Machine-learning estimates, not calculations

We ran surrogate r2SCAN+rVV10 on R-3m MgAl2Se4(0001) on top of I-42d MgGeP2(110) and found that its work of separation is 0.19 J/m².
When P213 CoSi(110) on P63/mmc Mg(10-10) is calculated with surrogate r2SCAN+rVV10, the work of separation is 1.93 J/m².
When P4_2/mbc SeO2(100) on top of Fm-3m RbH(100) is calculated with surrogate r2SCAN+rVV10, the work of separation is 0.63 J/m².
When Fm-3m Al(111) on top of I4/mmm Sr4P2O(001) is calculated with surrogate r2SCAN+rVV10 (remark: this method failed a lab check: work of separation), the work of separation is 1.2 J/m².
When Fm-3m PbTe(110) on F-43m TiNiSn(110) is calculated with surrogate r2SCAN+rVV10, the work of separation is 1.58 J/m².
When P6/mmm YGa2(0001) on top of P4/mmm BaNb4O6(001) is calculated with surrogate r2SCAN+rVV10, the work of separation is 2.13 J/m².
When P6_322 Ni3N(10-11) on top of Pmmn Ag3Sn(001) is calculated with surrogate r2SCAN+rVV10, the work of separation is 2.99 J/m².
When Fm-3m Cu(111) on top of R-3m LiRhO2(10-14) is calculated with surrogate r2SCAN+rVV10 (remark: this method failed a lab check: work of separation), the work of separation is 1.94 J/m².
We ran surrogate r2SCAN+rVV10 on Pm-3m YPt3(111) on top of Pm-3m BaSnO3(100) (remark: this method failed a lab check: work of separation) and found that its work of separation is 2.12 J/m².
When Pnnm OsP2(101) on top of P4/nmm BiOI(001) is calculated with surrogate r2SCAN+rVV10, the work of separation is 0.31 J/m².
We ran surrogate r2SCAN+rVV10 on Fd-3m ZrMo2(100) on P42/mnm IrO2(100) and found that its work of separation is 6.12 J/m².
When P-6m2 ZrTe(10-11) on top of I4/mmm VNi3(001) is calculated with surrogate r2SCAN+rVV10, the work of separation is 3.32 J/m².
We ran surrogate r2SCAN+rVV10 on R-3c FeBO3(10-11) on P63/mmc BaNiO3(11-20) and found that its work of separation is 1.22 J/m².
We ran surrogate r2SCAN+rVV10 on Fm-3m ScS(100) on Pm-3m HoMg(100) and found that its work of separation is 1.86 J/m².
When Im-3m Cs(110) on R-3m Ca2PI(0001) is calculated with surrogate r2SCAN+rVV10 (remark: this method failed a lab check: work of separation), the work of separation is 0.29 J/m².
When Fd-3m TiW(100) [bcc (100)] on Cmcm CaSO4(010) is calculated with surrogate r2SCAN+rVV10 (remark: this method failed a lab check: work of separation), the work of separation is 0.82 J/m².
We ran surrogate r2SCAN+rVV10 on Cmcm CaAg(010) on top of Pnma BaCu2S2(001) (remark: this method failed a lab check: work of separation) and found that its work of separation is 1.94 J/m².
We ran surrogate r2SCAN+rVV10 on P4/mmm TaRu(101) on top of Fm-3m Rh(111) and found that its work of separation is 5.86 J/m².
We ran surrogate r2SCAN+rVV10 on P4/mmm TiAl(001) on Cmmm Ta5B6(010) and found that its work of separation is 5.95 J/m².
We ran surrogate r2SCAN+rVV10 on P4/mmm MnPd(101) on Fm-3m SrO(100) (remark: this method failed a lab check: work of separation) and found that its work of separation is 1.19 J/m².
When P6_322 Ni3N(0001) on top of Pm-3m VIr3(100) is calculated with surrogate r2SCAN+rVV10, the work of separation is 5.61 J/m².
We ran surrogate r2SCAN+rVV10 on P6_3/mmc Tl(0001) on top of F-43m AlP(110) (remark: this method failed a lab check: work of separation) and found that its work of separation is 0.52 J/m².
We ran surrogate r2SCAN+rVV10 on R-3m SrSn2As2(0001) on top of I4/mcm Cr5B3(101) and found that its work of separation is 1.67 J/m².
When Fm-3m YH2(111) on top of R-3m NaInS2(10-11) is calculated with surrogate r2SCAN+rVV10 (remark: this method failed a lab check: work of separation), the work of separation is 1.02 J/m².